# ML estimates for known or invented materials (not simulated directly)

When a neutral Cl vacancy defect (Vac_Cl) in RbAg2SbCl6 (R3, #146) (Cl-rich) is calculated with ML-r2SCAN+rVV10, the ΔE_f is 2.58 eV.